{"compound": "hexagonal Sc8AlGa3Rh3", "space_group": "P63/mmc", "method": "ML-r2SCAN meta-GGA", "estimated band gap [eV]": 0.00}
{"compound": "tetragonal SrVF6", "space_group": "I4/m", "method": "ML-r²SCAN+U", "estimated band gap [eV]": 1.55}
{"compound": "amorphous Al54Y46 oxide", "method": "ML-r²SCAN with HSE06's shift", "remark": "a learned potential made the glass; this method failed a lab check", "estimated Tauc gap [eV]": 5.68}
{"compound": "InGa7Se2S7", "space_group": "I41md", "system": "neutral Se vacancy, Se-rich", "method": "ML-r²SCAN+rVV10", "formation energy [eV]": 2.54}